Machine-learning estimates, not calculations

cubic MgPd (110)/cubic MgAu (111) stack | ML-predicted r2SCAN+rVV10 | work of separation: 2.07 J/m²
tetragonal Pt₂Si (112)/full-Heusler Co₂FeAl (100) stack | ML-predicted r2SCAN+rVV10 | work of separation: 3.79 J/m²